ML-r2SCAN and r2SCAN+rVV10 predicts that BaMg2Sb2 [P-3m1] has an electronic polarisability of 27.5 Å³ per formula unit.